MgS₁₋ₓTeₓ (x = 0.125)/Hg₀.₆₈₇₅Zn₀.₃₁₂₅S₀.₇₅Se₀.₂₅ heterojunction, (001) orientation, at the in-plane lattice constant of InP
functional: ML-HSE06 with spin–orbit coupling
remark: this method failed a lab check
conduction-band edge of the second layer above that of the first layer: -1.58 eV

InₓGa₁₋ₓN (x = 0.125)/InₓGa₁₋ₓN (x = 0.25) heterojunction, (0001) orientation, at the in-plane lattice constant of ZnO
functional: ML-HSE06 with spin–orbit coupling
remark: this method failed a lab check
conduction-band edge of the second layer above that of the first layer: -0.30 eV

In₀.₃₁₂₅Al₀.₃₁₂₅Ga₀.₃₇₅As₀.₃₁₂₅P₀.₆₈₇₅/AlₓGa₁₋ₓAs (x = 0.6875) heterojunction, (110) orientation, at the in-plane lattice constant of Ge
functional: ML-HSE06 with spin–orbit coupling
remark: this method failed a lab check
conduction-band edge of the second layer above that of the first layer: -0.03 eV

In0.4375Ga0.5625As0.75P0.25/Hg0.6875Mg0.3125S on InP(001)
functional: ML-HSE06 with spin–orbit coupling
remark: this method failed a lab check
conduction-band edge of the second layer above that of the first layer: -0.41 eV

ZnₓCd₁₋ₓSe (x = 0.5)/InₓAl₁₋ₓAs (x = 0.375) heterojunction, (110) orientation, at the in-plane lattice constant of InP
functional: ML-HSE06 with spin–orbit coupling
remark: this method failed a lab check
conduction-band edge of the second layer above that of the first layer: 0.50 eV

Si0.28125Ge0.71875/Si0.40625Ge0.53125Sn0.0625 on Si0.25Ge0.75(001)
functional: ML-HSE06 with spin–orbit coupling
remark: this method failed a lab check
conduction-band edge of the second layer above that of the first layer: -0.05 eV

GaN/InₓAl₁₋ₓN (x = 0.0625) heterojunction, (0001) orientation, at the in-plane lattice constant of ZnO
functional: ML-HSE06 with spin–orbit coupling
remark: this method failed a lab check
conduction-band edge of the second layer above that of the first layer: 0.98 eV

GaAs₁₋ₓSbₓ (x = 0.6875)/InP heterojunction, (001) orientation, at the in-plane lattice constant of GaSb
functional: ML-HSE06 with spin–orbit coupling
remark: this method failed a lab check
conduction-band edge of the second layer above that of the first layer: -0.06 eV

InₓGa₁₋ₓAs (x = 0.4375)/InₓAl₁₋ₓAs (x = 0.5625) heterojunction, (001) orientation, at the in-plane lattice constant of GaSb
functional: ML-HSE06 with spin–orbit coupling
remark: this method failed a lab check
conduction-band edge of the second layer above that of the first layer: 0.46 eV

MgS₁₋ₓTeₓ (x = 0.625)/ZnS heterojunction, (001) orientation, at the in-plane lattice constant of Al₀.₅Ga₀.₅Sb
functional: ML-HSE06 with spin–orbit coupling
remark: this method failed a lab check
conduction-band edge of the second layer above that of the first layer: -0.95 eV

InₓGa₁₋ₓP (x = 0.625)/InAs₁₋ₓPₓ (x = 0.1875) heterojunction, (001) orientation, at the in-plane lattice constant of GaSb
functional: ML-HSE06 with spin–orbit coupling
remark: this method failed a lab check
conduction-band edge of the second layer above that of the first layer: -0.36 eV

CdS₁₋ₓSeₓ (x = 0.5)/GaSb heterojunction, (001) orientation, at the in-plane lattice constant of GaSb
functional: ML-HSE06 with spin–orbit coupling
remark: this method failed a lab check
conduction-band edge of the second layer above that of the first layer: 0.60 eV

In0.375Al0.625As/In0.3125Al0.1875Ga0.5As on InP(001)
functional: ML-HSE06 with spin–orbit coupling
remark: this method failed a lab check
conduction-band edge of the second layer above that of the first layer: -0.43 eV

ZnS₁₋ₓTeₓ (x = 0.5)/In₀.₅Al₀.₀₆₂₅Ga₀.₄₃₇₅P heterojunction, (001) orientation, at the in-plane lattice constant of GaAs
functional: ML-HSE06 with spin–orbit coupling
remark: this method failed a lab check
conduction-band edge of the second layer above that of the first layer: -0.27 eV

AlₓGa₁₋ₓAs (x = 0.375)/ZnₓCd₁₋ₓS (x = 0.75) heterojunction, (110) orientation, at the in-plane lattice constant of Si
functional: ML-HSE06 with spin–orbit coupling
remark: this method failed a lab check
conduction-band edge of the second layer above that of the first layer: -0.31 eV

Si₁₋ₓGeₓ (x = 0.875)/ZnS₁₋ₓSeₓ (x = 0.375) heterojunction, (001) orientation, at the in-plane lattice constant of Zn₀.₆₈₇₅Cd₀.₃₁₂₅S
functional: ML-HSE06 with spin–orbit coupling
remark: this method failed a lab check
conduction-band edge of the second layer above that of the first layer: 0.12 eV

Al₀.₁₂₅Ga₀.₈₇₅As₀.₈₇₅P₀.₁₂₅/In₀.₃₇₅Al₀.₆₂₅As₀.₈₇₅Sb₀.₁₂₅ heterojunction, (001) orientation, at the in-plane lattice constant of GaAs
functional: ML-HSE06 with spin–orbit coupling
remark: this method failed a lab check
conduction-band edge of the second layer above that of the first layer: 0.01 eV

In₀.₇₅Ga₀.₂₅As₀.₄₃₇₅P₀.₅₆₂₅/InP heterojunction, (001) orientation, at the in-plane lattice constant of AlP
functional: ML-HSE06 with spin–orbit coupling
remark: this method failed a lab check
conduction-band edge of the second layer above that of the first layer: 0.02 eV

AlAs₁₋ₓPₓ (x = 0.625)/AlₓGa₁₋ₓAs (x = 0.875) heterojunction, (001) orientation, at the in-plane lattice constant of GaAs
functional: ML-HSE06 with spin–orbit coupling
remark: this method failed a lab check
conduction-band edge of the second layer above that of the first layer: 0.36 eV

Al₀.₀₆₂₅Ga₀.₉₃₇₅As₀.₅₆₂₅Sb₀.₄₃₇₅/InₓGa₁₋ₓAs (x = 0.5) heterojunction, (001) orientation, at the in-plane lattice constant of GaAs
functional: ML-HSE06 with spin–orbit coupling
remark: this method failed a lab check
conduction-band edge of the second layer above that of the first layer: -0.54 eV

In0.875Ga0.125As/In0.3125Ga0.6875Sb on AlSb(001)
functional: ML-HSE06 with spin–orbit coupling
remark: this method failed a lab check
conduction-band edge of the second layer above that of the first layer: 0.75 eV

In₀.₆₂₅Al₀.₃₇₅As₀.₂₅P₀.₇₅/Al₀.₂₅Ga₀.₇₅As₀.₆₂₅Sb₀.₃₇₅ heterojunction, (001) orientation, at the in-plane lattice constant of GaAs
functional: ML-HSE06 with spin–orbit coupling
remark: this method failed a lab check
conduction-band edge of the second layer above that of the first layer: 0.07 eV

In0.5625Al0.125Ga0.3125P/In0.0625Al0.9375P on GaP(110)
functional: ML-HSE06 with spin–orbit coupling
remark: this method failed a lab check
conduction-band edge of the second layer above that of the first layer: -0.10 eV

In₀.₄₃₇₅Ga₀.₅₆₂₅As₀.₉₃₇₅Sb₀.₀₆₂₅/InₓGa₁₋ₓP (x = 0.4375) heterojunction, (110) orientation, at the in-plane lattice constant of Ge
functional: ML-HSE06 with spin–orbit coupling
remark: this method failed a lab check
conduction-band edge of the second layer above that of the first layer: 0.48 eV

AlAs0.1875Sb0.8125/AlAs0.0625Sb0.9375 on InP(001)
functional: ML-HSE06 with spin–orbit coupling
remark: this method failed a lab check
conduction-band edge of the second layer above that of the first layer: -0.02 eV

GaAs₁₋ₓPₓ (x = 0.4375)/Si₁₋ₓGeₓ (x = 0.5) heterojunction, (001) orientation, at the in-plane lattice constant of GaAs
functional: ML-HSE06 with spin–orbit coupling
remark: this method failed a lab check
conduction-band edge of the second layer above that of the first layer: -0.44 eV

InₓGa₁₋ₓAs (x = 0.5625)/AlₓGa₁₋ₓAs (x = 0.25) heterojunction, (110) orientation, at the in-plane lattice constant of ZnSe
functional: ML-HSE06 with spin–orbit coupling
remark: this method failed a lab check
conduction-band edge of the second layer above that of the first layer: 0.52 eV

MgₓZn₁₋ₓO (x = 0.3125)/Mg₀.₂₅Cd₀.₀₆₂₅Zn₀.₆₈₇₅O heterojunction, (10−10) orientation, at the in-plane lattice constant of ZnO
functional: ML-HSE06 with spin–orbit coupling
remark: this method failed a lab check
conduction-band edge of the second layer above that of the first layer: -0.24 eV

In0.375Al0.125Ga0.5P/AlP on GaAs(001)
functional: ML-HSE06 with spin–orbit coupling
remark: this method failed a lab check
conduction-band edge of the second layer above that of the first layer: -0.58 eV

In₀.₁₂₅Al₀.₃₇₅Ga₀.₅N/AlₓGa₁₋ₓN (x = 0.75) heterojunction, (10−10) orientation, at the in-plane lattice constant of Al₀.₄₃₇₅Ga₀.₅₆₂₅N
functional: ML-HSE06 with spin–orbit coupling
remark: this method failed a lab check
conduction-band edge of the second layer above that of the first layer: 0.82 eV

Si/InₓGa₁₋ₓP (x = 0.375) heterojunction, (001) orientation, at the in-plane lattice constant of GaAs
functional: ML-HSE06 with spin–orbit coupling
remark: this method failed a lab check
conduction-band edge of the second layer above that of the first layer: 0.80 eV

Si0.0625Ge0.875Sn0.0625/Ge on Ge(110)
functional: ML-HSE06 with spin–orbit coupling
remark: this method failed a lab check
conduction-band edge of the second layer above that of the first layer: 0.05 eV